WSe2 (P63/mmc, hexagonal), N(Se) center | an ML model of the study of a defect (r²SCAN+rVV10, against HSE06's band edges) (remark: further charges may be stable) | defect formation energy (DFE) with E_F at the center of the band gap, under defect-favoring growth conditions 0.94 eV
Cs2Te3 (Pnma, orthorhombic) | ML-r²SCAN+rVV10 | mean κ_lat at 300 K with no phonon–isotope scattering (r2SCAN phonon BTE) 0.38 W/mK
amorphous As27Ga12Se61 | ML-r²SCAN with HSE06's shift (remark: a learned potential made the glass; this method failed a lab check) | predicted optical gap E_opt from Tauc extrapolation 1.52 eV
SnO monolayer contacted by ZrTe2 | ML-r²SCAN+rVV10 with HSE06 band edges (remark: this method failed a lab check) | electron injection barrier 2.71 eV
Ba6AsP2 (C2/m), (101) surface | ML-DFT (r2SCAN) | WF 2.31 eV
Pd2Cu5In (Pbam, orthorhombic) | ML-DFT (r2SCAN) | formation energy per atom -0.17 eV atom⁻¹
amorphous Ta75N25 at 2.935 g/cm³ | ML-r²SCAN+rVV10 (remark: a learned potential made the glass) | formation energy -0.17 eV atom⁻¹
platinum containing dissolved lanthanum at 850 kelvin | ML-DFT (r2SCAN) | segregation free energy at grain boundaries (ΔF_seg) -1.36 eV